Surrogate-model predictions

Calculations on γ-Ni(110)/hexagonal GaN(112̄0) with ML-r2SCAN+rVV10 (remark: this method failed a lab check: work of separation) yield a work of separation of 2.4 J/m².
With ML-r2SCAN+rVV10, we obtain for tetragonal Zr₃Si(110)/cubic ZnS(110) (remark: this method failed a lab check: work of separation) a work of separation of 2.5 J/m².
With ML-r2SCAN+rVV10, we obtain for C11b TaNi₂(110)/hexagonal MoC(101̄1) a work of separation of 4.7 J/m².
With ML-r2SCAN+rVV10, we obtain for Fd-3m SrPd2(110) on R3c BiFeO3(11-20) (remark: this method failed a lab check: work of separation) a work of separation of 2.3 J/m².
Calculations on Im-3m Ta(110) on P4/nmm LaOF(100) with ML-r2SCAN+rVV10 (remark: this method failed a lab check: work of separation) yield a work of separation of 1.4 J/m².
Calculations on cubic Fe(100)/orthorhombic HfTe₅(010) with ML-r2SCAN+rVV10 yield a work of separation of 1.3 J/m².
Calculations on trigonal CaMg₂N₂(101̄1)/trigonal CaMg₂As₂(101̄1) with ML-r2SCAN+rVV10 yield a work of separation of 1 J/m².
Calculations on CsCl-type TbMg(110)/tetragonal Pd₄Se(100) with ML-r2SCAN+rVV10 yield a work of separation of 3.8 J/m².